Surrogate-model predictions

## InSe (0001) (P63/mmc) with a tetragonal TiAl (001) overlayer
ML-estimated r²SCAN+rVV10 results
remark: this method failed a lab check: work of separation
work of separation W_sep: 2.7 J m-2